| Compound | Method | Remark | Result |
|---|---|---|---|
| amorphous Pt60Zr40 oxide | ML-r²SCAN with HSE06's shift | a learned potential made the glass; this method failed a lab check | estimated optical band gap Eg from the Tauc plot 3.84 eV |
| Pt(111) on a Ta-terminated ε-Fe2N-structured Ta2N(0001) substrate | ML-r²SCAN+rVV10 | this method failed a lab check | interface separation energy 6.21 J/m^2 |